This document contains no calculations or measurements, only machine-learned estimates of what each named method would give. Some random noise has been added.

Property: trapping energy (energy released when the neutral cluster binds one more neutral interstitial); system: the defect in diamond-cubic Ge (Fd-3m) made by adding interstitial Cl to the vacancy-dopant cluster Bi3V; ML-DFT-HSE06 value: about 1.9 eV.
What does ML-DFT-HSE06 give for the interstitial detachment energy (cost of moving the added interstitial far from the cluster, all species neutral) of one C atom in an interstitial position trapped by a dopant-vacancy complex of composition BeV in diamond cubic Si (Fd-3m)? 5.7 eV.
As for an extra Pt atom between lattice sites attached to a vacancy with two Sn on neighbouring lattice sites in diamond cubic Si (Fd-3m), the capture energy (drop in energy on adding one neutral interstitial to the neutral cluster) with ML-DFT-HSE06 comes out at 4.00 eV.
The ML-DFT-r2SCAN dopant segregation energy (positive if the dopant prefers the semiconductor interior to every interface site) for an interstitial Hf atom at the Si (111) face beneath a layer of ScPt (relaxed from COD 1523662) (remark: an idealized interface) is -2.5 eV.
For the total complex binding energy (summed formation energies of the neutral constituents minus that of the neutral cluster) for a dopant-vacancy complex of composition Be2As2V in diamond cubic Si (Fd-3m), the ML-DFT-HSE06 value is about 6.4 eV.
Q: What is the ML-DFT-r2SCAN work of separation for a film of W (110) on MoN (10-11) with 3.5e14 H atoms per square centimetre at the interface (remark: not checked against measurements)? A: 3.44 J m-2.
Method: ML-DFT-HSE06; property: binding energy (positive if they attract) (between neutral defects); structure: O on Si's site next to interstitial F in zinc-blende SiGe (F-43m, an ordered alloy); value: about 2.0 eV.
For an interface holding 5.5 atoms of S per square nanometre between Sb (0001) and Ta-ended Ta2N (0001) (remark: not checked against measurements), the ML-DFT-r2SCAN relaxed work of separation is 0.62 J m-2.
Here the interfacial segregation energy for Be at a site normally held by Ge at the junction of PtGe2 (CaCl2 type) and Ge (111) (remark: an idealized interface) is given by ML-DFT-r2SCAN as about -0.6 eV.
We report the ML-DFT-HSE06 binding energy of the added interstitial for the Zr_i defect bound to the As3V cluster in diamond cubic Si (Fd-3m) (remark: all defects neutral) as 1.90 eV.
Using ML-DFT-HSE06, we find that the incremental binding energy (separate cluster and interstitial minus the combined complex, all neutral) for an interstitial Au atom added to the vacancy-dopant cluster Zn4V in diamond cubic Si (Fd-3m) is 3.3 eV.
